Formula & Method & Remark & Work of separation [J/m²] \\
\hline
orthorhombic Sr2Nb2O7 (010) grown on cubic InSb (110) & ML-r2SCAN+rVV10 & this method failed a lab check & 0.3 \\
cubic ScPdSb (100) grown on cubic InAs (100) & ML-r2SCAN+rVV10 & this method failed a lab check & 1.8 \\
triclinic Ca2V2O7 (100) grown on cubic SnTe (100) & ML-r2SCAN+rVV10 & this method failed a lab check & 0.4 \\
rhombohedral Ni3Se2 (10-11) grown on cubic MgSc2S4 (100) & ML-r2SCAN+rVV10 & this method failed a lab check & 0.7 \\
cubic LuPd (110) grown on cubic SrTl (110) & ML-r2SCAN+rVV10 & this method failed a lab check & 1.7 \\
tetragonal Na2HgO2 (001) grown on cubic Si (111) & ML-r2SCAN+rVV10 & this method failed a lab check & 1.9 \\
orthorhombic AuSn4 (001) grown on cubic TiN (100) & ML-r2SCAN+rVV10 & this method failed a lab check & 1.0 \\
Cmcm ZrSi(010) on Fm-3m TbTe(100) & ML-r2SCAN+rVV10 & this method failed a lab check & 1.4 \\